These calculated values have been blurred a little, so none is exact

Crystal	Space group	Case	Method	Remark	Result
monoclinic HfO2	P21/c	C on O's site next to Y on Hf's site	approximate DFT-HSE06	C_O–Y_Hf(+5) has rearranged away from the named sites; C_O–Y_Hf(+5) may not be converged	transition level ε(+5/+3) measured from the VBM 2.45 eV
hexagonal GaN	-	Ge-vacancy pair ($\mathrm{Ge_{Ga}}$–$\mathrm{V_{Ga}}$)	approximate DFT-HSE06	-	transition level ε(-1/-2) measured from the VBM 2.14 eV
α-Al$_{2}$O$_{3}$	R-3c, #167	Fe dopant on an Al site	approximate DFT-HSE06	-	transition level ε(+1/0) measured from the VBM 0.74 eV
wurtzite AlN	-	B-vacancy pair ($\mathrm{B_{Al}}$–$\mathrm{V_{Al}}$)	approximate DFT-HSE06	B_Al–v_Al can rearrange into a lower defect	transition level ε(-1/-2) measured from the VBM 2.71 eV
monoclinic ZrO$_{2}$	-	Ba dopant on a Zr site	approximate DFT-HSE06	the host may rearrange around Ba_Zr(0)	transition level ε(0/-2) measured from the VBM 1.21 eV